## AuGaSiF6 (P-1), (121) surface, from the bulk band edges
ML-hybrid DFT (HSE06) results
ionization potential: 7.78 eV